Please note that all values here are machine-learned estimates of the indicated method's results, not actual calculations or measurements. Some random noise has been added.

Checked the ML-predicted HSE06 binding energy for neutral defects (energy cost of separating the pair) for a Hf-on-Ti substitution adjacent to a Te-on-O substitution in anatase titania (#141) and got 0.0 eV.
The entry for a vacancy of Se next to Na on Zn's site in zinc-blende ZnSe (F-43m) records the ML-predicted HSE06 Eb (neutral defects, energy released on pairing) as about 3.1 eV.
Next is the As-Zr pair (As$_{\mathrm{O}}$–Zr$_{\mathrm{i}}$) in rutile TiO$_2$ (No. 136), where ML-predicted HSE06 puts the binding energy (positive if they attract) (between neutral defects) at 0.2 eV.
Estimated binding energy (neutral defects, isolated defects minus complex) for the Sc_Hf–Ag_i center in hafnon (HfSiO4) (ML-predicted HSE06): 6.5 eV.
The ML-predicted HSE06 value of the association energy (isolated defects minus complex) for neutral pair from neutral constituents for the oxygen-chlorine pair (Oᵢ–Cl_O) in tetragonal HfSiO₄ (No. 141) is 2.9 eV.
In ML-predicted HSE06, the pairing energy (energy cost of separating the pair) for neutral pair from neutral constituents associated with Bi on O's site next to interstitial N in hexagonal La2O3 (P-3m1) is about 0.5 eV.
In the ML-predicted HSE06 description of P on O's site next to Sc on Sn's site in alpha-SnO (P4/nmm), the association energy (> 0 is attractive) for neutral defects is 0.1 eV.
The pairing energy (neutral pair from neutral constituents, isolated defects minus complex) that ML-predicted HSE06 assigns to a Ba atom occupying an Y lattice site paired with a Bi atom occupying an O lattice site in cubic Y2O3 is 1.9 eV.
Note that the ML-predicted HSE06 binding energy (positive if they attract) (between neutral defects) for Ga on N's site next to Nb on Si's site in Si2N2O (Cmc21) is about 5.6 eV.
The short answer is that the ML-predicted HSE06 binding energy (positive if they attract) (between neutral defects) for P on Al's site next to Se on As's site in zinc-blende AlAs (F-43m) is 0.3 eV.
